Surrogate-model predictions

P-3m1 HfTe2(0001) on R-3 CrBr3(0001) was studied in ML-estimated r²SCAN+rVV10 (remark: this method failed a lab check: work of separation), where its interfacial work of separation equals 0.2 J m-2. Within ML-estimated r²SCAN+rVV10, the PdGe(111) [Pnma]/Pd(100) [Fm-3m] interface is found to have an interfacial work of separation of 3.8 J m-2. P31c Si3N4(10-10) on Pnma NaMgF3(001) was studied in ML-estimated r²SCAN+rVV10, where its interfacial work of separation equals 2.3 J m-2. Within ML-estimated r²SCAN+rVV10, the Al2O3(01-12) [R-3c]/MgTi2O5(001) [Cmcm] interface is found to have an interfacial work of separation of 1.9 J m-2. the As(0001) [R-3m]/NbSb2(10-1) [C2/m] interface was studied in ML-estimated r²SCAN+rVV10, where its interfacial work of separation equals 0.5 J m-2. Within ML-estimated r²SCAN+rVV10, the Mo2B(001) [I4/mcm]/LaRu2(100) [Fd-3m] interface is found to have an interfacial work of separation of 4.2 J m-2. Pm-3m CsPbF3(100) on R-3m Ba2PCl(10-14) was studied in ML-estimated r²SCAN+rVV10, where its interfacial work of separation equals 1 J m-2. P6/mmm LaZn5(10-10) on P-1 CaGe2O5(100) was studied in ML-estimated r²SCAN+rVV10 (remark: this method failed a lab check: work of separation), where its interfacial work of separation equals 1.2 J m-2. the Os(0001) [P63/mmc]/BaTiO3(110) [P4mm] interface was studied in ML-estimated r²SCAN+rVV10 (remark: this method failed a lab check: work of separation), where its interfacial work of separation equals 1.3 J m-2. the V3B4(001) [Immm]/LaTe(100) [Fm-3m] interface was studied in ML-estimated r²SCAN+rVV10, where its interfacial work of separation equals 2.2 J m-2. the Ti4O5(101) [I4/m]/GeSe(100) [Pnma] interface was studied in ML-estimated r²SCAN+rVV10 (remark: this method failed a lab check: work of separation), where its interfacial work of separation equals 2.1 J m-2. the V3B4(001) [Immm]/LaSn3(100) [Pm-3m] interface was studied in ML-estimated r²SCAN+rVV10, where its interfacial work of separation equals 3.3 J m-2. the SrSnO3(001) [Pnma]/WSe2(0001) [P63/mmc] interface was studied in ML-estimated r²SCAN+rVV10, where its interfacial work of separation equals 0.4 J m-2. the Ti5Te4(110) [I4/m]/Ra(110) [Im-3m] interface was studied in ML-estimated r²SCAN+rVV10, where its interfacial work of separation equals 0.8 J m-2. Within ML-estimated r²SCAN+rVV10, the AlInN2(100) [Pmc21] [wurtzite (11-20)]/ZnO(11-20) [P63mc] interface is found to have an interfacial work of separation of 4.1 J m-2. Within ML-estimated r²SCAN+rVV10, the PdCoO2(01-15) [R-3m]/SnSb2Te4(0001) [R-3m] interface (remark: this method failed a lab check: work of separation) is found to have an interfacial work of separation of 1.4 J m-2. the PdHg(110) [P4/mmm]/TaO2(101) [P42/mnm] interface was studied in ML-estimated r²SCAN+rVV10, where its interfacial work of separation equals 1.5 J m-2. Within ML-estimated r²SCAN+rVV10, the Rh(111) [Fm-3m]/Sr2Si(010) [Pnma] interface (remark: this method failed a lab check: work of separation) is found to have an interfacial work of separation of 3.1 J m-2. K(110) in contact with MgGa2O4(001) (spinel type) was studied in ML-estimated r²SCAN+rVV10 (remark: this method failed a lab check: a work of adhesion's change between two substrates), where its interfacial work of separation equals 0.6 J m-2. Immm Ti3B4(001) on C2/m Pt3Si(10-1) was studied in ML-estimated r²SCAN+rVV10, where its interfacial work of separation equals 4.4 J m-2. Within ML-estimated r²SCAN+rVV10, the NbRu(101) [P4/mmm]/MgTa2O6(100) [P42/mnm] interface (remark: this method failed a lab check: work of separation) is found to have an interfacial work of separation of 2.6 J m-2. Within ML-estimated r²SCAN+rVV10, the Pt2Si(101) [I4/mmm]/Ru5Si3(010) [Pbam] interface is found to have an interfacial work of separation of 3.1 J m-2. Within ML-estimated r²SCAN+rVV10, the ScPd3(110) [Pm-3m]/V2MoO8(010) [Cmm2] interface (remark: this method failed a lab check: work of separation) is found to have an interfacial work of separation of 3 J m-2. the Fe(100) [Im-3m]/TbZn(100) [Pm-3m] interface was studied in ML-estimated r²SCAN+rVV10, where its interfacial work of separation equals 3.2 J m-2.